{"compound": "Nb6PdTe", "space_group": "Pm-3", "method": "ML-r2SCAN meta-GGA", "imaginary dielectric function ε_2 (interband only) at 0.5 eV": 101}
{"compound": "NiIrZn2", "space_group": "P4/mmm", "method": "ML-r2SCAN meta-GGA", "imaginary dielectric function ε_2 (interband only) at 0.5 eV": 30.6}
{"compound": "tetragonal ScZr₂Au", "space_group": "P4/mmm, no. 123", "method": "ML-r2SCAN meta-GGA", "imaginary dielectric function ε_2 (interband only) at 0.5 eV": 72}
{"compound": "rhombohedral Sc₃PdN₈", "space_group": "R3m, no. 160", "method": "ML-r2SCAN meta-GGA", "imaginary dielectric function ε_2 (interband only) at 0.5 eV": 24.0}
{"compound": "monoclinic Y₂Mg₂Ca₃", "space_group": "C2/m, no. 12", "method": "ML-r2SCAN meta-GGA", "imaginary dielectric function ε_2 (interband only) at 0.5 eV": 76}
{"compound": "cubic Al₁₂Ni₄Os₇S", "space_group": "F4̄3m, no. 216", "method": "ML-r2SCAN meta-GGA", "imaginary dielectric function ε_2 (interband only) at 0.5 eV": 60}
{"compound": "hexagonal NaSn₂", "space_group": "P6₃/mmc, no. 194", "method": "ML-r2SCAN meta-GGA", "imaginary dielectric function ε_2 (interband only) at 0.5 eV": 79}
{"compound": "tetragonal La₂Au₄AlSn₃", "space_group": "P4̄m2, no. 115", "method": "ML-r2SCAN meta-GGA", "imaginary dielectric function ε_2 (interband only) at 0.5 eV": 48}
{"compound": "hexagonal Sc₂PtAl₃", "space_group": "P6₃/mmc, no. 194", "method": "ML-r2SCAN meta-GGA", "imaginary dielectric function ε_2 (interband only) at 0.5 eV": 56}
{"compound": "tetragonal K₂Ba₂CaAg₄F₉", "space_group": "P4̄m2, no. 115", "method": "ML-r2SCAN meta-GGA", "imaginary dielectric function ε_2 (interband only) at 0.5 eV": 0.60}
{"compound": "tetragonal Be₃Nb₃Al₆Sb₃Pt₅", "space_group": "I4/mmm, no. 139", "method": "ML-r2SCAN meta-GGA", "imaginary dielectric function ε_2 (interband only) at 0.5 eV": 30.2}
{"compound": "monoclinic Y₄CNS₂", "space_group": "P2/m, no. 10", "method": "ML-r2SCAN meta-GGA", "imaginary dielectric function ε_2 (interband only) at 0.5 eV": 2.33}